Surrogate-model predictions for known or invented materials (not simulated directly)

With ML-HSE06 with spin–orbit coupling, we obtain for the junction between In0.375Ga0.625As and In0.4375Ga0.5625As on InP(001) (remark: this method failed a lab check) a conduction band discontinuity ΔE_c (positive if higher in the second layer) of 0.01 eV. Calculations on the junction between Cd0.4375Mg0.5625S0.5Se0.5 and In0.4375Al0.5625As on InP(110) with ML-HSE06 with spin–orbit coupling (remark: this method failed a lab check) yield a conduction band discontinuity ΔE_c (positive if higher in the second layer) of 0.15 eV. With ML-HSE06 with spin–orbit coupling, we obtain for the junction between In0.375Ga0.625As0.875Sb0.125 and Hg0.25Zn0.75S0.0625Se0.9375 on InP(001) (remark: this method failed a lab check) a conduction band discontinuity ΔE_c (positive if higher in the second layer) of 0.12 eV. With ML-HSE06 with spin–orbit coupling, we obtain for MgS/GaAs0.5625P0.4375 on InP(001) (remark: this method failed a lab check) a conduction band discontinuity ΔE_c (positive if higher in the second layer) of -0.68 eV. With ML-HSE06 with spin–orbit coupling, we obtain for the junction between ZnSe0.6875Te0.3125 and In0.375Al0.0625Ga0.5625As0.625P0.375 on GaAs(001) (remark: this method failed a lab check) a conduction band discontinuity ΔE_c (positive if higher in the second layer) of -0.28 eV. With ML-HSE06 with spin–orbit coupling, we obtain for the junction between Al0.0625Ga0.9375As0.625P0.375 and AlSb on InP(001) (remark: this method failed a lab check) a conduction band discontinuity ΔE_c (positive if higher in the second layer) of 0.45 eV. With ML-HSE06 with spin–orbit coupling, we obtain for the junction between Zn0.25Cd0.75Se and In0.1875Al0.0625Ga0.75Sb on InAs(001) (remark: this method failed a lab check) a conduction band discontinuity ΔE_c (positive if higher in the second layer) of 0.55 eV. Calculations on the junction between In0.375Al0.625As0.375P0.625 and In0.125Al0.875As0.8125P0.1875 on GaAs(001) with ML-HSE06 with spin–orbit coupling (remark: this method failed a lab check) yield a conduction band discontinuity ΔE_c (positive if higher in the second layer) of -0.03 eV. With ML-HSE06 with spin–orbit coupling, we obtain for the junction between Ge and In0.0625Al0.9375P on GaAs(001) (remark: this method failed a lab check) a conduction band discontinuity ΔE_c (positive if higher in the second layer) of -0.35 eV. With ML-HSE06 with spin–orbit coupling, we obtain for the junction between In0.5625Ga0.4375P and GaAs0.9375P0.0625 on InP(110) (remark: this method failed a lab check) a conduction band discontinuity ΔE_c (positive if higher in the second layer) of -0.25 eV. Calculations on the junction between Si0.3125Ge0.6875 and In0.5625Ga0.4375As on In0.25Ga0.75Sb(001) with ML-HSE06 with spin–orbit coupling (remark: this method failed a lab check) yield a conduction band discontinuity ΔE_c (positive if higher in the second layer) of 0.02 eV. Calculations on the junction between Al0.6875Ga0.3125P0.375Sb0.625 and ZnS0.25Se0.0625Te0.6875 on InP(001) with ML-HSE06 with spin–orbit coupling (remark: this method failed a lab check) yield a conduction band discontinuity ΔE_c (positive if higher in the second layer) of 0.00 eV. Calculations on AlAs0.5625Sb0.4375/CdSe on InP(110) with ML-HSE06 with spin–orbit coupling (remark: this method failed a lab check) yield a conduction band discontinuity ΔE_c (positive if higher in the second layer) of -1.04 eV. Calculations on the junction between MgS0.25Te0.75 and Zn0.4375Mg0.5625Te on GaAs(001) with ML-HSE06 with spin–orbit coupling (remark: this method failed a lab check) yield a conduction band discontinuity ΔE_c (positive if higher in the second layer) of 0.14 eV. With ML-HSE06 with spin–orbit coupling, we obtain for GaP0.8125Sb0.1875/In0.625Ga0.375P on GaAs(001) (remark: this method failed a lab check) a conduction band discontinuity ΔE_c (positive if higher in the second layer) of -0.15 eV. With ML-HSE06 with spin–orbit coupling, we obtain for the junction between GaAs and In0.625Al0.125Ga0.25P on GaAs(001) (remark: this method failed a lab check) a conduction band discontinuity ΔE_c (positive if higher in the second layer) of 0.14 eV. Calculations on CdS0.8125Se0.1875/Cd0.4375Mg0.5625S0.625Se0.375 on InP(110) with ML-HSE06 with spin–orbit coupling (remark: this method failed a lab check) yield a conduction band discontinuity ΔE_c (positive if higher in the second layer) of 0.60 eV. With ML-HSE06 with spin–orbit coupling, we obtain for the junction between In0.1875Al0.8125As and In0.25Al0.375Ga0.375As on GaAs0.625P0.375(001) (remark: this method failed a lab check) a conduction band discontinuity ΔE_c (positive if higher in the second layer) of 0.12 eV. With ML-HSE06 with spin–orbit coupling, we obtain for the junction between In0.25Al0.75P and Si0.9375Ge0.0625 on In0.25Al0.75As(110) (remark: this method failed a lab check) a conduction band discontinuity ΔE_c (positive if higher in the second layer) of -0.43 eV. Calculations on the junction between ZnSe and AlAs0.1875P0.625Sb0.1875 on In0.75Al0.25P0.9375Sb0.0625(110) with ML-HSE06 with spin–orbit coupling (remark: this method failed a lab check) yield a conduction band discontinuity ΔE_c (positive if higher in the second layer) of 0.19 eV. With ML-HSE06 with spin–orbit coupling, we obtain for Si0.84375Ge0.15625/In0.3125Al0.6875P on MgS0.9375Te0.0625(110) (remark: this method failed a lab check) a conduction band discontinuity ΔE_c (positive if higher in the second layer) of 0.37 eV. Calculations on Cd0.3125Mg0.6875S0.5625Te0.4375/InP0.6875Sb0.3125 on InAs(001) with ML-HSE06 with spin–orbit coupling (remark: this method failed a lab check) yield a conduction band discontinuity ΔE_c (positive if higher in the second layer) of -0.78 eV. With ML-HSE06 with spin–orbit coupling, we obtain for the junction between GaAs0.9375P0.0625 and ZnS0.9375Te0.0625 on GaAs(110) (remark: this method failed a lab check) a conduction band discontinuity ΔE_c (positive if higher in the second layer) of -0.03 eV. Calculations on the junction between AlAs0.4375Sb0.5625 and AlAs0.375Sb0.625 on In0.8125Ga0.1875As(001) with ML-HSE06 with spin–orbit coupling (remark: this method failed a lab check) yield a conduction band discontinuity ΔE_c (positive if higher in the second layer) of 0.04 eV.